Estimated by a model fitted to DFT

Calculations on a Pm-3m VIr3(110)/P63/mmc Mg(0001) junction with surrogate r2SCAN+rVV10 yield a work of separation per unit area of 3.7 J/m2.
Calculations on a C2/m Ni3Sn4(001)/P63/mmc Dy(10-11) junction with surrogate r2SCAN+rVV10 yield a work of separation per unit area of 2.6 J/m2.